Output of a DFT surrogate (not simulated directly)

When P2_1/c MoO2 (010) on a P3_121 BaZnO2 (0001) substrate is calculated with ML-r2SCAN+rVV10 with HSE06 band edges (remark: this method failed a lab check), the barrier height ΦBn is 1.99 eV.
We ran ML-r2SCAN+rVV10 on a (100)-oriented PtIn32As7P24 surface (#35) and found that its vacuum work function is 4.82 eV.
We ran ML-r2SCAN+rVV10 on Ir (001)/CoSi (110) (FeSi structure) (remark: this method failed a lab check) and found that its separation work is 4.72 J m-2.
When the amorphous HfO2–Hf3Bi interface is calculated with ML-r²SCAN (remark: a learned potential made the glass; this method failed a lab check), the effective gate work function φm,eff is 3.41 eV.